Rough figures, taken from calculations and perturbed at random.

We consider the hydrogen-vacancy pair (H_i–V_F) in alpha-CaF2 (remark: the atom fills the vacancy), for which the approximate HSE06 binding energy E_b (neutral defects, positive if bound) is 4.4 eV.
For the gallium-gallium pair (Ga_Mg–Ga_Mg) in rocksalt MgO, the metastable (+1/0) defect level below the bottom of the conduction band expected from approximate HSE06 is about 1.4 eV.
The approximate r2SCAN data give the dopant energy at the interface relative to that in bulk GaN for Fe substituting for Ga or In at the In0.25Ga0.75N/GaN(0001) interface (2.85 × 10¹⁴ atoms per square centimeter) (remark: a nearly equal site gives another shift) as about 0.02 eV.
For the rhenium-oxygen pair (Re_W–O_Se) in 2H-WSe2, we find the approximate HSE06 (+1/0) defect level above the top of the valence band to be about 1.20 eV.
In the approximate HSE06 description of the phosphorus-boron pair (P_Si–B_Si) in sinoite (Si2N2O), the (+1/0) defect level above the top of the valence band is -0.3 eV.
The shift in the Schottky barrier for electrons obtained with approximate r²SCAN (VASP, relaxed) for Se substituting for Si on the film side of the interface between Si and amorphous Ti0.50Si0.50 (sample 24, site 10, coordinated by 5 Ti and 4 Si) is -0.07 eV.
Approximate HSE06 binding energy E_b (neutral defects, positive if bound) for the oxygen-sulfur pair (O_i–S_C) in 4H-SiC: 2.0 eV.
The predicted binding energy E_b (neutral defects, positive if bound) for F on O's site next to interstitial H in HfZrO4 (Pc, an ordered alloy), using approximate HSE06, is 2.68 eV.
In this work, the binding energy E_b (neutral defects, positive if bound) for the nitrogen-hafnium pair (N_O–Hf_Y) in cubic Y2O3 at the approximate HSE06 level is about 3.55 eV.
Based on approximate r²SCAN+rVV10 with HSE06 band edges, the conduction band discontinuity ΔE_c (positive if higher in ZnGa2O4) for a cubic ZnGa2O4 (110)/anti-bixbyite Mg3P2 (110) stack is estimated at 0.3 eV.
